Q: What does ML-HSE06 on a learned potential's paths give for sulfur vacancy (V_S) diffusion in KRbMnSnS5 (space group C2/c) (ion charge: -2, path: the easiest)?
A: The migration barrier is 0.73 eV.

Task: estimate the ML-r2SCAN with HSE06 band edges result for Zn vacancy in CuZn2InS4 (space group I-4) (in the growth that favours it most) (remark: further charges may be stable).
Answer: formation energy (E_F = E_g/2) 0.92 eV